Surrogate-model predictions

Crystal & Theory & Remark & Work of separation per unit area [J/m²] \\
\hline
hexagonal technetium (10$\bar{1}$1)/tetragonal Zr$_2$Ni (101) junction & estimated r²SCAN+rVV10 & - & 4.9 \\
P63/mmc PdTe(0001) on Pm-3m RbAu(110) & estimated r²SCAN+rVV10 & this method failed a lab check: work of separation & 0.9 \\